Rough figures, taken from calculations and perturbed at random

[approximate HSE] hexagonal La2O3 (P-3m1), N on O's site next to Y on La's site (remark: the host may rearrange around N_O–Y_La(+2)): trap level E_t − E_v (2+/0) = 1.8 eV
[approximate HSE] 4H-SiC, pair made of C on the Si site and substitutional Cl on the C site (remark: C_Si–Cl_C can rearrange into a lower defect): trap level E_t − E_v (+/0) = 2.55 eV
[approximate HSE] monoclinic HfO₂ (P2₁/c), pair made of substitutional N on the O site and substitutional Ta on the Hf site: trap level E_t − E_v (0/-) = 5.21 eV